Q: What does ML-r2SCAN+rVV10 give for amorphous La–Y–O (36.4 at.% La, 3.6 at.% Y and 60 at.% O) (remark: a learned potential made the glass)?
A: The formation energy is -3.66 eV/atom.

Q: What does ML-r²SCAN give for RhZr4 [P4/mmm, No. 123]?
A: The predicted energy band gap is 0.00 eV.

Task: estimate the ML-r2SCAN+U+rVV10 result for Mn2V2Br7Cl [P-1, No. 2].
Answer: bulk modulus 23.5 GPa

Task: estimate the ML-r2SCAN with hybrid band edges result for amorphous Hf0.8Ge0.2O2 on 4H-SiC (remark: a learned potential made the glass; this method failed a lab check).
Answer: conduction-band offset ΔE_c (Hf0.8Ge0.2O2 relative to 4H-SiC) 0.89 eV

Task: estimate the ML-r2SCAN+rVV10 result for the (101) surface of BaIF [I4/mmm, No. 139] (from the bulk band edges).
Answer: ionization potential (IP) 6.43 eV

Q: What does ML-r2SCAN+rVV10 give for Ba4BiSbO [I4mm, No. 107]?
A: The bulk modulus is 35.2 GPa.

Q: What does ML-r2SCAN+rVV10 give for C7H6ClNO [P21/c, No. 14]?
A: The formation enthalpy is -0.17 eV/atom.

Q: What does ML-vdW-DF-cx give for ScBiTe [Pnma, No. 62]?
A: The predicted energy band gap is 0.00 eV.

Q: What does ML-r2SCAN+rVV10 give for SiH5B9Br5K [P4/nmm, No. 129]?
A: The modulus of rigidity is 6.0 GPa.

Task: estimate the ML-r²SCAN result for palladium dissolved at low concentration in Cr [Fm-3m, No. 225].
Answer: E_sol relative to the pure solute element 0.43 eV

Q: What does ML-r2SCAN+rVV10 give for the ZrO2(100) [P42/nmc]/SiGe(110) [F-43m] interface (remark: this method failed a lab check)?
A: The work of separation (WoS) is 1.62 J/m2.

Task: estimate the ML-r²SCAN result for S solute in Ni at 400 K.
Answer: grain boundary segregation free energy -1.29 eV

Task: estimate the ML-HSE06 + SOC result for Al0.6875Ga0.3125N/Cd0.0625Zn0.9375O on GaN(0001) (remark: this method failed a lab check).
Answer: band offset VBM(Al0.6875Ga0.3125N) − VBM(Cd0.0625Zn0.9375O) -0.51 eV

Task: estimate the ML-r2SCAN+rVV10 result for ML WSe2 supported on RhTe2.
Answer: unrelaxed work of separation W_sep 0.32 J/m2

Task: estimate the ML-r2SCAN with hybrid band edges result for the a-Zn2In2O5/SiGe insulator-semiconductor interface (remark: a learned potential made the glass; this method failed a lab check).
Answer: conduction-band offset ΔE_c (Zn2In2O5 relative to SiGe) -1.16 eV

Task: estimate the ML-r2SCAN+rVV10 result for the (110) surface of Cs2KBiCl6 [Fm-3m, No. 225].
Answer: specific surface energy 0.24 J/m2

Task: estimate the ML-r²SCAN result for amorphous AlTe (atomic ratio Al:Te = 44:56) (remark: a learned potential made the glass).
Answer: low-frequency dielectric constant 12.2

Task: estimate the ML-r2SCAN+U result for Gd2Ni2O5 [Pmc21, No. 26].
Answer: predicted energy band gap 2.11 eV

Q: What does ML-r2SCAN+rVV10 give for the LaMg3(100) [Fm-3m]/Bi2Ir2O7(100) [Fd-3m] interface (remark: this method failed a lab check)?
A: The work of separation (WoS) is 4.90 J/m2.

Q: What does ML-r²SCAN give for the (001) surface of Sn3SiO5 [Pmc21, No. 26] (from the bulk band edges)?
A: The ionization potential (IP) is 5.00 eV.

Q: What does ML-r2SCAN+U give for the (11-1) surface of Ac3FeSc2O9 [C2/m, No. 12]?
A: The specific surface energy is 1.33 J/m2.

Q: What does ML-r2SCAN+rVV10 with HSE06 band edges give for a film of Li3TaO4(001) [C2/c] on InGaP2(001) [P-4m2] [zincblende (100)], lattice match 2?
A: The band offset VBM(Li3TaO4) − VBM(InGaP2) is -3.32 eV.

Task: estimate the ML-HSE06 result for Na4BiIn3S8 [R-3m, No. 166].
Answer: predicted energy band gap 2.20 eV

Q: What does ML-r2SCAN+rVV10 give for HgSn9Se18 [R-3m, No. 166]?
A: The formation enthalpy is -0.40 eV/atom.

Task: estimate the ML-r2SCAN+U result for YCd3Rh4O12 [Im-3, No. 204].
Answer: bulk modulus 206 GPa

Task: estimate the ML-r2SCAN+U result for C14H15NO2 [P-1].
Answer: modulus of rigidity 5.2 GPa

Task: estimate the ML-r²SCAN result for Sr3SiO5 [P63mc, No. 186].
Answer: r2SCAN-BTE orientationally averaged lattice thermal conductivity at room temperature in the isotopically pure limit 2.19 W m-1 K-1

Task: estimate the ML-r2SCAN+rVV10 result for Fe(110)/Si-terminated La2SiO5(010) (X1 oxyorthosilicate type) (remark: this method failed a lab check).
Answer: interfacial cleavage energy 1.21 J/m2

Task: estimate the ML-r2SCAN+rVV10 with HSE06 band edges result for ML MoS2 supported on NbN(100) (remark: this method failed a lab check).
Answer: E_c − E_F at the interface 0.26 eV

Task: estimate the ML-r2SCAN+rVV10 result for Cu2MgGeTe3S [Cm] (at 300 K).
Answer: phonon thermal conductivity of the isotopically pure crystal 4.8 W m-1 K-1

Task: estimate the ML-r2SCAN+rVV10 with HSE06 band edges result for Zn(0001)/ZrO2-terminated BaZrO3(001) (cubic perovskite type).
Answer: E_c − E_F at the interface 1.59 eV

Q: What does ML-r2SCAN+rVV10 give for aluminum dissolved at low concentration in Sb [R-3m, No. 166]?
A: The E_sol relative to the pure solute element is 0.34 eV.